Au₂YCu₆ (space group #191) by ML-r2SCAN -> reflectance at 450 nm 52 %
TaIr₅Al₄ (space group #123) by ML-r2SCAN -> reflectance at 450 nm 43 %
Ca₁₃In₁₂Ni₃Ge₆ (space group #189) by ML-r2SCAN -> reflectance at 450 nm 53 %
Rh₂AuRu₈ (space group #65) by ML-r2SCAN -> reflectance at 450 nm 75 %
Sr₄Mg₃Al₂ (space group #12) by ML-r2SCAN -> reflectance at 450 nm 57 %
LaSc₃Ir₃ (space group #164) by ML-r2SCAN -> reflectance at 450 nm 45 %
TiAuCo₂Ir₂In₂ (space group #115) by ML-r2SCAN -> reflectance at 450 nm 54 %
Sc2Si (space group P63/mmc) by ML-r2SCAN -> reflectance at 450 nm 46 %
In₄Sb₃Se (space group #121) by ML-r2SCAN+rVV10 -> reflectance at 450 nm 40 %
SrMg2RhZn (space group P4/mmm) by ML-r2SCAN -> reflectance at 450 nm 42 %
Sr4Co2Sn5N4 (space group P21/m) by ML-r2SCAN+rVV10 -> reflectance at 450 nm 39 %
MgAu5Y2 (space group Immm) by ML-r2SCAN -> reflectance at 450 nm 51 %
Zr5P6 (space group C2/m) by ML-r2SCAN -> reflectance at 450 nm 41 %
Ca₆RhPt (space group #38) by ML-r2SCAN+rVV10 -> reflectance at 450 nm 48 %
LaMgPt₂Zn₂ (space group #164) by ML-r2SCAN -> reflectance at 450 nm 49 %
HfZrCu3 (space group Cmcm) by ML-r2SCAN -> reflectance at 450 nm 46 %